Output of a DFT surrogate for real and hypothetical materials (not simulated directly)

With ML-r2SCAN shifted to the HSE06 gap, we obtain for rhombohedral Lu3InO6 in R-3 a birefringence at 589 nm of 0.0120.

With ML-r2SCAN shifted to the HSE06 gap, we obtain for tetragonal LiCaAc2HCN4 in I-4 a birefringence at 589 nm of 0.204.

With ML-r2SCAN+U shifted to the HSE06 gap, we obtain for tetragonal FeCo11O16 in P42/m a birefringence at 589 nm of 0.042.

With ML-r2SCAN+U+rVV10 shifted to the HSE06 gap, we obtain for CuVO2Cl2 in Pmm2 a birefringence at 589 nm of 1.04.